Estimates for ideal, clean interfaces

CoAl (110) (Pm-3m) grown on TmAu (110) (Pm-3m)
functional: estimated r2SCAN+rVV10
interface separation energy: 3.02 J/m^2

P-421m BaS3(100) on Pm-3m KZnF3(100)
functional: estimated r2SCAN+rVV10
interface separation energy: 0.81 J/m^2

Nb5N6 (10-10) (P63/mcm) grown on HfGe2 (010) (Cmcm)
functional: estimated r2SCAN+rVV10
interface separation energy: 3.81 J/m^2

MoSi2 (001) (I4/mmm) grown on PdSb2 (100) (Pa-3)
functional: estimated r2SCAN+rVV10
interface separation energy: 1.78 J/m^2